compound	space group	case	functional	remark	result
triclinic BaPdF5	P-1, No. 2	V_Ba (q = 0) defect, Ba-rich	ML-DFT (r2SCAN)	-	formation energy 11.49 eV
hexagonal Mg6IrIn2	P-62m, No. 189	-	ML-DFT (r2SCAN)	-	formation energy -0.24 eV per atom
Y2MnRhO6	C2/m	-	ML-hybrid DFT (HSE06)	-	predicted band gap 1.98 eV
CoTaSi amorphous alloy (atomic ratio Co:Ta:Si = 87:10:3)	-	-	ML-DFT (r2SCAN)	a learned potential made the glass	formation energy 0.06 eV/atom
cubic Mg2Zr3O8	P4332, No. 212	-	ML-r2SCAN0	-	electronic permittivity 3.25
orthorhombic TiMn6Fe2Ge3O20	Pnnm, No. 58	(110) face	ML-DFT (r2SCAN)	-	ionization energy 5.96 eV
amorphous In35Hf28Sn27Zn10 oxide	-	-	ML-r2SCAN+rVV10	a learned potential made the glass	formation energy -2.34 eV/atom
Ta2AlC(0001) (P63/mmc) covered by ZrGe(001) (Pnma)	-	-	ML-r2SCAN+rVV10	this method failed a lab check	work of separation 3.61 J/m²